SiGe(100) contacted by TiAl3
functional: ML-r2SCAN with HSE06 band edges
remark: this method failed a lab check
E_c − E_F at the interface: 0.49 eV

Si(111) contacted by Au3Cu
functional: ML-r2SCAN with HSE06 band edges
remark: this method failed a lab check
E_c − E_F at the interface: 0.74 eV

Ni2P on Si(001)
functional: ML-r2SCAN with HSE06 band edges
remark: this method failed a lab check
E_c − E_F at the interface: 0.55 eV

β-Ga2O3(100) contacted by FeSn
functional: ML-r2SCAN with HSE06 band edges
remark: this method failed a lab check
E_c − E_F at the interface: 0.71 eV

Ti3AlC2 on AlGaAs2(001)
functional: ML-r2SCAN with HSE06 band edges
remark: this method failed a lab check
E_c − E_F at the interface: 0.72 eV

Mo3Si on AlGaN2(000-1)
functional: ML-r2SCAN with HSE06 band edges
remark: this method failed a lab check
E_c − E_F at the interface: 1.54 eV

3C-SiC(110) contacted by WB2
functional: ML-r2SCAN with HSE06 band edges
remark: this method failed a lab check
E_c − E_F at the interface: 0.66 eV

RuB2 on SiGe(001)
functional: ML-r2SCAN with HSE06 band edges
remark: this method failed a lab check
E_c − E_F at the interface: 0.71 eV

c-BN(001) contacted by Pd2Si
functional: ML-r2SCAN with HSE06 band edges
remark: this method failed a lab check
E_c − E_F at the interface: 3.27 eV

ZnS(110) contacted by Rh3Se8
functional: ML-r2SCAN with HSE06 band edges
remark: this method failed a lab check
E_c − E_F at the interface: 1.99 eV

Si(100) contacted by CoIn2
functional: ML-r2SCAN with HSE06 band edges
remark: this method failed a lab check
E_c − E_F at the interface: 0.56 eV

YGe on N-terminated diamond(001)
functional: ML-r2SCAN with HSE06 band edges
remark: this method failed a lab check
E_c − E_F at the interface: 3.48 eV

CdS(000-1) contacted by Ni3B
functional: ML-r2SCAN with HSE06 band edges
remark: this method failed a lab check
E_c − E_F at the interface: 0.38 eV

ZnTe(110) contacted by TaRh3
functional: ML-r2SCAN with HSE06 band edges
remark: this method failed a lab check
E_c − E_F at the interface: 1.09 eV

Si(110) contacted by Nb2Se3
functional: ML-r2SCAN with HSE06 band edges
remark: this method failed a lab check
E_c − E_F at the interface: 0.39 eV

ZrGa2 on Si(001), with segregated P
functional: ML-r2SCAN with HSE06 band edges
remark: this method failed a lab check
E_c − E_F at the interface: 0.22 eV

AlAs(001) contacted by TiIr
functional: ML-r2SCAN with HSE06 band edges
remark: this method failed a lab check
E_c − E_F at the interface: 0.75 eV

TiNi2Ga on Ga2AsP(001)
functional: ML-r2SCAN with HSE06 band edges
remark: this method failed a lab check
E_c − E_F at the interface: 0.89 eV

NbAl3 on AlN(0001)
functional: ML-r2SCAN with HSE06 band edges
remark: this method failed a lab check
E_c − E_F at the interface: 2.92 eV

Ag3In on Si(110)
functional: ML-r2SCAN with HSE06 band edges
remark: this method failed a lab check
E_c − E_F at the interface: 0.70 eV

AlP(110) contacted by ErAu
functional: ML-r2SCAN with HSE06 band edges
remark: this method failed a lab check; 4f levels left out
E_c − E_F at the interface: 0.47 eV

LaS on Si(001), with segregated As
functional: ML-r2SCAN with HSE06 band edges
remark: this method failed a lab check
E_c − E_F at the interface: 0.41 eV

InGaP2(001) contacted by Nb6C5
functional: ML-r2SCAN with HSE06 band edges
remark: this method failed a lab check
E_c − E_F at the interface: 0.67 eV

Ge(100) contacted by Nb4N5
functional: ML-r2SCAN with HSE06 band edges
remark: this method failed a lab check
E_c − E_F at the interface: 0.73 eV

O-terminated diamond(111) contacted by HfPt3
functional: ML-r2SCAN with HSE06 band edges
remark: this method failed a lab check
E_c − E_F at the interface: 3.82 eV

β-Ga2O3(001) contacted by HfPt3
functional: ML-r2SCAN with HSE06 band edges
remark: this method failed a lab check
E_c − E_F at the interface: 0.46 eV

PdSn4 on SiGe(001)
functional: ML-r2SCAN with HSE06 band edges
remark: this method failed a lab check
E_c − E_F at the interface: 0.77 eV

Fe3Ge on AlN(0001)
functional: ML-r2SCAN with HSE06 band edges
remark: this method failed a lab check
E_c − E_F at the interface: 2.39 eV

InAlP2(001) contacted by AuGa
functional: ML-r2SCAN with HSE06 band edges
remark: this method failed a lab check
E_c − E_F at the interface: 1.26 eV

GaAs(100) contacted by HfPt3
functional: ML-r2SCAN with HSE06 band edges
remark: this method failed a lab check
E_c − E_F at the interface: 0.65 eV

Ni3Si on ZnSe(110)
functional: ML-r2SCAN with HSE06 band edges
remark: this method failed a lab check
E_c − E_F at the interface: 0.87 eV

TiPt8 on GaN(000-1)
functional: ML-r2SCAN with HSE06 band edges
remark: this method failed a lab check
E_c − E_F at the interface: 0.87 eV